Machine-learning estimates, not calculations

surrogate HSE predicts that the Ga_O-Sc_Ga associate in GaInO4Zn [#10] (chemically ordered alloy) (remark: shallow levels aren't counted) has a (0/-) charge transition level below the CBM of 0.32 eV.
ML-HSE predicts that the Sc_Ga-v_Ga associate in beta-Ga2O3 [#12] (remark: shallow levels aren't counted) has a (0/-) charge transition level below the CBM of 2.86 eV.
ML-predicted HSE predicts that the As_O-Fe_Si associate in low quartz (O2Si) (remark: shallow levels aren't counted) has a (3+/2+) charge transition level below the CBM of 6.9 eV.
ML-estimated HSE gives Sb on Zr's site next to interstitial Be in HfZrO4 [Pc] (an ordered alloy) (remark: shallow levels aren't counted) a (+/-) charge transition level below the CBM of 1.12 eV.
ML-estimated HSE predicts that Na on Al's site next to interstitial O in α-Al2O3 [R-3c] (remark: shallow levels aren't counted) has a (+/0) charge transition level below the CBM of 7.3 eV.
ML-predicted HSE gives the Ba_Hf-C_Hf associate in monoclinic HfO2 (remark: shallow levels aren't counted) a (2-/4-) charge transition level below the CBM of 0.95 eV.
estimated HSE gives F on O's site next to interstitial C in anatase TiO2 [I41/amd] (remark: shallow levels aren't counted) a (3+/2+) charge transition level below the CBM of 0.39 eV.
estimated HSE predicts that the Y_Ge-Li_i associate in alpha-quartz GeO2 (remark: shallow levels aren't counted) has a (+/0) charge transition level below the CBM of 4.21 eV.
surrogate HSE gives the F_C-In_C associate in diamond (C) (remark: shallow levels aren't counted) a (2-/3-) charge transition level below the CBM of 0.07 eV.
surrogate HSE predicts that the Be_Si-Sn_C associate in 4H-CSi (remark: shallow levels aren't counted) has a (+/0) charge transition level below the CBM of 2.53 eV.
estimated HSE predicts that the Ca_In-Hf_In associate in bixbyite In2O3 [#206] (remark: shallow levels aren't counted) has a (+/0) charge transition level below the CBM of 2.28 eV.
ML-predicted HSE gives the P_Sn-N_i associate in tetragonal rutile O2Sn (remark: shallow levels aren't counted) a (2+/+) charge transition level below the CBM of 1.19 eV.
ML-HSE predicts that the Re_Mo-Ta_Mo associate in 2H-MoS2 [#194] (remark: shallow levels aren't counted) has a (0/-) charge transition level below the CBM of 0.02 eV.
ML-predicted HSE gives the Ag_Zn-F_i associate in zincite (OZn) (remark: shallow levels aren't counted) a (+/0) charge transition level below the CBM of 2.48 eV.